ML-r²SCAN with HSE06 band edges gives a film of Mg2Er on GaN(0001) (remark: this method failed a lab check; 4f levels left out) a Schottky barrier to the conduction band of 0.6 eV. ML-r²SCAN with HSE06 band edges gives a film of ScAg4 on SiGe(001) (remark: this method failed a lab check) a Schottky barrier to the conduction band of 0.4 eV. ML-r²SCAN with HSE06 band edges predicts that a film of Er2Pt on c-BN(001) (remark: this method failed a lab check; 4f levels left out) has a Schottky barrier to the conduction band of 3.5 eV. ML-r²SCAN with HSE06 band edges predicts that a film of NbB2 on Cd2SeTe(110) (remark: this method failed a lab check) has a Schottky barrier to the conduction band of -0.2 eV. ML-r²SCAN with HSE06 band edges gives Pd3Sn on GaAs(001) (remark: this method failed a lab check) a Schottky barrier to the conduction band of 0.7 eV. ML-r²SCAN with HSE06 band edges gives a film of VH2 on Si(111), with Zn segregation (remark: this method failed a lab check) a Schottky barrier to the conduction band of 0.4 eV. ML-r²SCAN with HSE06 band edges gives a film of YC2 on InAlP2(001) (remark: this method failed a lab check) a Schottky barrier to the conduction band of 0.9 eV. ML-r²SCAN with HSE06 band edges gives a film of RhO2 on Si(001), with Be segregation (remark: this method failed a lab check) a Schottky barrier to the conduction band of 0.6 eV. ML-r²SCAN with HSE06 band edges gives a film of MnSi on GaN(10-10) (remark: this method failed a lab check) a Schottky barrier to the conduction band of 0.8 eV. ML-r²SCAN with HSE06 band edges predicts that a film of Mo2N on 4H-SiC(000-1) (remark: this method failed a lab check) has a Schottky barrier to the conduction band of 1.5 eV. ML-r²SCAN with HSE06 band edges predicts that a film of CoZn13 on diamond(001) (remark: this method failed a lab check) has a Schottky barrier to the conduction band of 4.7 eV. ML-r²SCAN with HSE06 band edges predicts that a film of Pt3Sn on AlGaAs2(110) (remark: this method failed a lab check) has a Schottky barrier to the conduction band of 0.9 eV. ML-r²SCAN with HSE06 band edges gives TaNi2 on GaP(110) (remark: this method failed a lab check) a Schottky barrier to the conduction band of 1.2 eV. ML-r²SCAN with HSE06 band edges predicts that a film of ScCo on 4H-SiC(0001) (remark: this method failed a lab check) has a Schottky barrier to the conduction band of 1.3 eV. ML-r²SCAN with HSE06 band edges predicts that a film of Nb3Ge on GaAs(110) (remark: this method failed a lab check) has a Schottky barrier to the conduction band of 0.5 eV. ML-r²SCAN with HSE06 band edges gives a film of ScB2 on AlGaN2(000-1) (remark: this method failed a lab check) a Schottky barrier to the conduction band of 0.2 eV. ML-r²SCAN with HSE06 band edges gives Mo3S4 on 4H-SiC(0001) (remark: this method failed a lab check) a Schottky barrier to the conduction band of 0.7 eV. ML-r²SCAN with HSE06 band edges gives a film of WN on AlP(001) (remark: this method failed a lab check) a Schottky barrier to the conduction band of 0.6 eV. ML-r²SCAN with HSE06 band edges predicts that TaSi2 on diamond(110) (remark: this method failed a lab check) has a Schottky barrier to the conduction band of 4.3 eV. ML-r²SCAN with HSE06 band edges predicts that a film of Hf3Rh5 on Ge(001) (remark: this method failed a lab check) has a Schottky barrier to the conduction band of 0.5 eV. ML-r²SCAN with HSE06 band edges gives TiSb on Ge(001) (remark: this method failed a lab check) a Schottky barrier to the conduction band of 0.5 eV. ML-r²SCAN with HSE06 band edges predicts that WGe2 on Si(001) (remark: this method failed a lab check) has a Schottky barrier to the conduction band of 0.5 eV. ML-r²SCAN with HSE06 band edges gives a film of AuSn on diamond(110) (remark: this method failed a lab check) a Schottky barrier to the conduction band of 4.1 eV. ML-r²SCAN with HSE06 band edges predicts that a film of VNi3 on Si(110) (remark: this method failed a lab check) has a Schottky barrier to the conduction band of 0.5 eV. ML-r²SCAN with HSE06 band edges gives a film of InBi on Si(111) (remark: this method failed a lab check) a Schottky barrier to the conduction band of 0.7 eV. ML-r²SCAN with HSE06 band edges predicts that a film of ScAg4 on GaN(10-10) (remark: this method failed a lab check) has a Schottky barrier to the conduction band of 0.6 eV. ML-r²SCAN with HSE06 band edges gives Au5Sn on β-Ga2O3(-201) (remark: this method failed a lab check) a Schottky barrier to the conduction band of 0.8 eV. ML-r²SCAN with HSE06 band edges predicts that a film of TiSi on AlN(000-1) (remark: this method failed a lab check) has a Schottky barrier to the conduction band of 2.2 eV. ML-r²SCAN with HSE06 band edges gives NiAs2 on Cd2SeTe(001) (remark: this method failed a lab check) a Schottky barrier to the conduction band of 0.3 eV. ML-r²SCAN with HSE06 band edges predicts that a film of Hf5Si3 on Si(001), with In segregation (remark: this method failed a lab check) has a Schottky barrier to the conduction band of 0.3 eV. ML-r²SCAN with HSE06 band edges gives a film of IrGa on AlGaAs2(110) (remark: this method failed a lab check) a Schottky barrier to the conduction band of 0.9 eV. ML-r²SCAN with HSE06 band edges gives a film of HfZn2 on ZnO(0001) (remark: this method failed a lab check) a Schottky barrier to the conduction band of -0.9 eV.